Properties predicted by machine learning for real and hypothetical materials.

Be4GaSiTe3As3 (space group P-1) was studied in ML-HSE06, where its predicted electronic band gap equals 1.78 eV.
Pt3Sb4Te2 (space group P31m) was studied in ML-r²SCAN+rVV10, where its predicted electronic band gap equals 0.00 eV.